hexagonal La$_2$Ga$_2$I in P6$_3$/mmc was studied in ML-r²SCAN, where its ε$_2$ at 1.25 eV excluding the intraband (Drude) term equals 17.4. Within ML-r²SCAN, tetragonal Sr$_5$AuZn$_2$ in I4/mcm is found to have an ε$_2$ at 1.25 eV excluding the intraband (Drude) term of 22.3. Within ML-r²SCAN, trigonal La$_8$Al$_3$Si$_4$Pd$_2$Rh$_{12}$ in P$\bar{3}$m1 is found to have an ε$_2$ at 1.25 eV excluding the intraband (Drude) term of 27.9. orthorhombic Bi$_4$GaAlO in Cmcm was studied in ML-r²SCAN, where its ε$_2$ at 1.25 eV excluding the intraband (Drude) term equals 31.6. Within ML-r²SCAN, Hf3SnC in Pm-3m is found to have an ε$_2$ at 1.25 eV excluding the intraband (Drude) term of 24.1. tetragonal CaAu$_3$Ga in P4/nmm was studied in ML-r²SCAN, where its ε$_2$ at 1.25 eV excluding the intraband (Drude) term equals 29.6. orthorhombic SrCaPtPd in Amm2 was studied in ML-r²SCAN, where its ε$_2$ at 1.25 eV excluding the intraband (Drude) term equals 22.3. Within ML-r²SCAN, HfTaIn4 in C2/m is found to have an ε$_2$ at 1.25 eV excluding the intraband (Drude) term of 29.3. Within ML-r²SCAN, rhombohedral Mg$_5$Zr$_{10}$Sn$_6$Os$_3$N$_6$ in R$\bar{3}$m is found to have an ε$_2$ at 1.25 eV excluding the intraband (Drude) term of 25.0. Within ML-r2SCAN+rVV10, orthorhombic BeLa$_3$Se$_4$ in Cmmm is found to have an ε$_2$ at 1.25 eV excluding the intraband (Drude) term of 5.60. Within ML-r²SCAN, triclinic LaTi$_5$Ga$_4$P$_4$Ir$_4$ in P$\bar{1}$ is found to have an ε$_2$ at 1.25 eV excluding the intraband (Drude) term of 26.4. Within ML-r²SCAN, Pr4PdGa12 in Im-3m is found to have an ε$_2$ at 1.25 eV excluding the intraband (Drude) term of 45.1. tetragonal GaNi$_4$Sc$_3$ in P4/mmm was studied in ML-r²SCAN, where its ε$_2$ at 1.25 eV excluding the intraband (Drude) term equals 12.5. Within ML-r²SCAN, hexagonal HfIn$_{12}$Ga$_3$FeSn$_7$Ir in P$\bar{6}$ is found to have an ε$_2$ at 1.25 eV excluding the intraband (Drude) term of 56.8. Within ML-r²SCAN, tetragonal Ti$_4$Al$_{15}$Sb in P4/mmm is found to have an ε$_2$ at 1.25 eV excluding the intraband (Drude) term of 35.1. tetragonal CoCu$_3$Mg$_4$ in P4/mmm was studied in ML-r²SCAN, where its ε$_2$ at 1.25 eV excluding the intraband (Drude) term equals 25.9. Within ML-r²SCAN, orthorhombic ZnIn$_8$Fe$_6$Ni$_3$Pt$_2$ in Pmm2 is found to have an ε$_2$ at 1.25 eV excluding the intraband (Drude) term of 30.2. Within ML-r²SCAN, monoclinic Pt$_3$Au$_2$Si in Cm is found to have an ε$_2$ at 1.25 eV excluding the intraband (Drude) term of 27.2. ScIrSnAl in I-4m2 was studied in ML-r²SCAN, where its ε$_2$ at 1.25 eV excluding the intraband (Drude) term equals 25.0. orthorhombic Cr$_3$AlC$_4$ in Pmmm was studied in ML-r²SCAN, where its ε$_2$ at 1.25 eV excluding the intraband (Drude) term equals 24.7. Within ML-r²SCAN, BaMg2Zn7In3Ga3 in R-3m is found to have an ε$_2$ at 1.25 eV excluding the intraband (Drude) term of 59.0. Within ML-r²SCAN, hexagonal Zr$_4$GaC$_2$Bi in P$\bar{6}$m2 is found to have an ε$_2$ at 1.25 eV excluding the intraband (Drude) term of 27.8. Within ML-r²SCAN, orthorhombic Ca$_3$SrO$_2$ in Pmc2$_1$ is found to have an ε$_2$ at 1.25 eV excluding the intraband (Drude) term of 7.6. Within ML-r²SCAN, trigonal Sr$_2$Y$_4$Sc$_4$Ga$_3$Pt$_4$ in P$\bar{3}$m1 is found to have an ε$_2$ at 1.25 eV excluding the intraband (Drude) term of 25.4.